Machine-learning estimates, not calculations

## Al2O3 in C2/m, N_int^+3, θ-phase
ML-predicted r2SCAN results
migration energy: 1.22 eV

## alpha-quartz SiO2 in P3221, extra H atom between lattice sites adjacent to a vacancy left by a missing Si atom
ML-HSE06 results
equilibrium binding energy at the conduction band's bottom: -0.06 eV